1. Fe (100)/AlSb (100), fit 2: ML-r2SCAN+rVV10 (remark: this method failed a lab check) work of separation 2.30 J/m²